Task: estimate the ML-r2SCAN+rVV10 result for melt-quenched amorphous HfO$_{2}$–Lu$_{2}$O$_{3}$–BaO (56.6 mol% HfO$_{2}$, 15.6 mol% Lu$_{2}$O$_{3}$, 27.7 mol% BaO) (remark: a learned potential made the glass).
Answer: dens. 8.12 g/cm3

Task: estimate the ML-r2SCAN+rVV10 result for melt-quenched amorphous SiO$_{2}$–Al$_{2}$O$_{3}$–TiO$_{2}$ (75.7 mol% SiO$_{2}$, 18.3 mol% Al$_{2}$O$_{3}$, 5.9 mol% TiO$_{2}$) (remark: a learned potential made the glass).
Answer: dens. 2.46 g/cm3

Q: What does ML-r2SCAN+rVV10 give for melt-quenched amorphous In$_{2}$O$_{3}$–ZnO–TeO$_{2}$ (27.4 mol% In$_{2}$O$_{3}$, 43.3 mol% ZnO, 29.3 mol% TeO$_{2}$) (remark: a learned potential made the glass)?
A: The dens. is 6.18 g/cm3.

Task: estimate the ML-r2SCAN+rVV10 result for amorphous In63Te37 oxide (remark: a learned potential made the glass).
Answer: dens. 6.30 g/cm3

Q: What does ML-r2SCAN+rVV10 give for melt-quenched amorphous ZrO$_{2}$–Sc$_{2}$O$_{3}$ (91.3 mol% ZrO$_{2}$, 8.7 mol% Sc$_{2}$O$_{3}$) (remark: a learned potential made the glass)?
A: The dens. is 5.30 g/cm3.

Task: estimate the ML-r2SCAN+rVV10 result for melt-quenched amorphous As$_{30}$Se$_{44}$S$_{26}$ (at.%) (remark: a learned potential made the glass).
Answer: dens. 3.83 g/cm3

Task: estimate the ML-r2SCAN+rVV10 result for amorphous Bi73Nb15Pb7La5 oxide (remark: a learned potential made the glass).
Answer: dens. 7.76 g/cm3

Task: estimate the ML-r2SCAN+rVV10 result for melt-quenched amorphous Y$_{2}$O$_{3}$–Al$_{2}$O$_{3}$ (52 mol% Y$_{2}$O$_{3}$, 48 mol% Al$_{2}$O$_{3}$) (remark: a learned potential made the glass).
Answer: dens. 4.29 g/cm3

Q: What does ML-r2SCAN+rVV10 give for melt-quenched amorphous Zr$_{42}$Sb$_{15}$Se$_{43}$ (at.%) (remark: a learned potential made the glass)?
A: The dens. is 5.87 g/cm3.

Q: What does ML-r2SCAN+rVV10 give for melt-quenched amorphous SrO–Nb$_{2}$O$_{5}$ (91.9 mol% SrO, 8.1 mol% Nb$_{2}$O$_{5}$) (remark: a learned potential made the glass)?
A: The dens. is 4.51 g/cm3.

Q: What does ML-r2SCAN+rVV10 give for melt-quenched amorphous ZrO$_{2}$–SrO (71 mol% ZrO$_{2}$, 29 mol% SrO) (remark: a learned potential made the glass)?
A: The dens. is 5.08 g/cm3.

Task: estimate the ML-r2SCAN+rVV10 result for melt-quenched amorphous TeO$_{2}$–GeO$_{2}$–Ga$_{2}$O$_{3}$–MgO (77.9 mol% TeO$_{2}$, 13.7 mol% GeO$_{2}$, 5.3 mol% Ga$_{2}$O$_{3}$, 3.2 mol% MgO) (remark: a learned potential made the glass).
Answer: dens. 5.32 g/cm3

Q: What does ML-r2SCAN+rVV10 give for melt-quenched amorphous Nb$_{2}$O$_{5}$–GeO$_{2}$ (51.5 mol% Nb$_{2}$O$_{5}$, 48.5 mol% GeO$_{2}$) (remark: a learned potential made the glass)?
A: The dens. is 3.97 g/cm3.

Q: What does ML-r2SCAN+rVV10 give for amorphous Ge16Te39Se45 (remark: a learned potential made the glass)?
A: The dens. is 4.85 g/cm3.

Task: estimate the ML-r2SCAN+rVV10 result for amorphous S51Se49 (remark: a learned potential made the glass).
Answer: dens. 3.22 g/cm3

Q: What does ML-r2SCAN+rVV10 give for melt-quenched amorphous K$_{2}$O–SiO$_{2}$ (36.1 mol% K$_{2}$O, 63.9 mol% SiO$_{2}$) (remark: a learned potential made the glass)?
A: The dens. is 2.44 g/cm3.

Q: What does ML-r2SCAN give for melt-quenched amorphous Ta$_{39}$B$_{18}$N$_{43}$ (at.%) (remark: a learned potential made the glass)?
A: The dens. is 11.18 g/cm3.

Task: estimate the ML-r2SCAN result for a-Fe$_{59}$Zr$_{17}$B$_{24}$ (at.%) (remark: a learned potential made the glass).
Answer: dens. 7.04 g/cm3

Q: What does ML-r2SCAN+rVV10 give for melt-quenched amorphous TiO$_{2}$–BaO–SnO$_{2}$ (87 mol% TiO$_{2}$, 9 mol% BaO, 4 mol% SnO$_{2}$) (remark: a learned potential made the glass)?
A: The dens. is 4.24 g/cm3.

Task: estimate the ML-r2SCAN+rVV10 result for melt-quenched amorphous As$_{22}$Sb$_{17}$B$_{37}$Se$_{24}$ (at.%) (remark: a learned potential made the glass).
Answer: dens. 4.66 g/cm3

Task: estimate the ML-r2SCAN+rVV10 result for amorphous Nb52Hf38Ta10 oxide (remark: a learned potential made the glass).
Answer: dens. 6.27 g/cm3

Task: estimate the ML-r2SCAN result for amorphous W63Zn21N16 (remark: a learned potential made the glass).
Answer: dens. 15.30 g/cm3

Task: estimate the ML-r2SCAN result for a-Cu$_{85}$Si$_{15}$ (at.%) (remark: a learned potential made the glass).
Answer: dens. 8.09 g/cm3

Task: estimate the ML-r2SCAN+rVV10 result for amorphous Ga22Sb20Ge18Te40 (remark: a learned potential made the glass).
Answer: dens. 5.56 g/cm3